# Learned estimates of DFT results (not simulated directly)

compound  space group  theory  coefficient α of the linear-in-k spin splitting in the conduction band [eV Å]
AlF8K2PbRb  P2_1/c, monoclinic  ML-r²SCAN + SOC  0.0000
AtSb5Sr8  P2_1/m, monoclinic  ML-r²SCAN + SOC  0.0000
CsLuO8Se2  P-3, trigonal  ML-r²SCAN + SOC  0.0000
potassium beryllium chloride K3BeCl5  I4/mcm, tetragonal  ML-r²SCAN + SOC  0.0000
Rb2Sb2Te6Zr  C2/m, monoclinic  ML-r²SCAN + SOC  0.0000
silver cerium actinium oxide Ag2CeAc2O6  P2/m, monoclinic  ML-r²SCAN + SOC  0.0000
Ag2Ga2TeS3  C2  ML-r²SCAN + SOC  0.2774
K3Na3ZrH10  Fddd  ML-r²SCAN + SOC  0.0000
C18H6At2N2O2  P2_1/c, monoclinic  ML-r²SCAN + SOC  0.0000
C13H13N3OS  P2_1, monoclinic  ML-r²SCAN + SOC  0.0473
rubidium hydride RbH3  I4/mcm, tetragonal  ML-r²SCAN + SOC  0.0000
Cs4K3NaMg2Sb4  R-3  ML-r²SCAN + SOC  0.0000
Cs2Tl4O7  P-31m  ML-r²SCAN + SOC  0.0000
BaSb4O9  P2/c  ML-r²SCAN + SOC  0.0000
OSeSrZn  P3m1, trigonal  ML-r²SCAN + SOC  0.1377
potassium rhenium nitride K3ReN3  P1, triclinic  ML-r²SCAN + SOC  0.1047